Surrogate-model predictions

crystal	space group	system	theory	remark	result
cubic BAs	F-43m	La on B's site next to Na on B's site	ML-predicted HSE06 hybrid DFT	shallow levels aren't counted	donor level (+/0) below E_c 1.78 eV
4H-SiC	-	complex of a K interstitial defect and vanadium substituting for C	ML-estimated HSE06 hybrid DFT	shallow levels aren't counted	donor level (+/0) below E_c 1.01 eV
diamond cubic Si	Fd-3m	F on Si's site next to interstitial Co	ML-HSE06 hybrid DFT	shallow levels aren't counted	double donor level (2+/+) below E_c 0.97 eV
anatase TiO2	-	La(Ti)-F(O) complex	surrogate HSE06 hybrid DFT	shallow levels aren't counted	double donor level (2+/+) below E_c 2.82 eV